Mn2Co4GaGe (R-3m) was studied in ML-r2SCAN, where its Debye sound velocity vD equals 3.89 km/s.